Rough figures, taken from calculations and perturbed at random.

Going by approximate r2SCAN+rVV10 with HSE06 band edges, the CBM of PtSSe relative to WSi<sub>2</sub>N<sub>4</sub> for monolayer PtSSe stacked on monolayer WSi<sub>2</sub>N<sub>4</sub> should be -0.48 eV.
Checked the approximate r2SCAN+rVV10 with HSE06 band edges CBM of GaS relative to SiH for monolayer GaS stacked on monolayer SiH and got -0.81 eV.
What does approximate r2SCAN+rVV10 with HSE06 band edges give for the CBM of PtTe<sub>2</sub> relative to PtS<sub>2</sub> of monolayer PtTe<sub>2</sub> stacked on monolayer PtS<sub>2</sub>? 0.24 eV.
For BN on HfS3, the CBM of BN relative to HfS<sub>3</sub> at the approximate r2SCAN+rVV10 with HSE06 band edges level of theory is 3.8 eV.
We consider monolayer SnSb<sub>2</sub>Te<sub>4</sub> stacked on monolayer SnSe<sub>2</sub> (remark: unreliable, as it has next to no gap), for which the approximate r2SCAN+rVV10 with HSE06 band edges CBM of SnSb<sub>2</sub>Te<sub>4</sub> relative to SnSe<sub>2</sub> is 0.31 eV.
Checked the approximate r2SCAN+rVV10 with HSE06 band edges CBM of WSeS relative to MoTeS for WSeS on MoTeS and got 0.5 eV.
Applied to monolayer HfSSe stacked on monolayer WS<sub>2</sub>, approximate r2SCAN+rVV10 with HSE06 band edges gives the CBM of HfSSe relative to WS<sub>2</sub> as about -0.86 eV.
Question: For monolayer HfSSe stacked on monolayer WTeS, what is the CBM of HfSSe relative to WTeS in approximate r2SCAN+rVV10 with HSE06 band edges? Answer: about -0.41 eV.
Method: approximate r2SCAN+rVV10 with HSE06 band edges; property: CBM of HfNCl relative to GaS; structure: monolayer HfNCl stacked on monolayer GaS; value: about -0.4 eV.
Applied to monolayer MoTeS stacked on monolayer PtTeS, approximate r2SCAN+rVV10 with HSE06 band edges gives the CBM of MoTeS relative to PtTeS as 0.5 eV.
Modelling monolayer Bi<sub>2</sub>Se<sub>3</sub> stacked on monolayer GeSe (remark: unreliable, as it has next to no gap) with approximate r2SCAN+rVV10 with HSE06 band edges, one finds that the CBM of Bi<sub>2</sub>Se<sub>3</sub> relative to GeSe is about -2.44 eV.
Result for monolayer WTeSe stacked on monolayer BiOBr, approximate r2SCAN+rVV10 with HSE06 band edges level, CBM of WTeSe relative to BiOBr: 0.91 eV.
Approximate r2SCAN+rVV10 with HSE06 band edges puts the CBM of LaOBr relative to MoSe<sub>2</sub> for LaOBr on MoSe2 at about 1.26 eV.
The approximate r2SCAN+rVV10 with HSE06 band edges value of the CBM of PtTeS relative to PtSeTe for monolayer PtTeS stacked on monolayer PtSeTe (remark: unreliable, as it has next to no gap) is about -1.3 eV.
Approximate r2SCAN+rVV10 with HSE06 band edges | monolayer PtSeTe stacked on monolayer WTeSe | CBM of PtSeTe relative to WTeSe | 0.3 eV
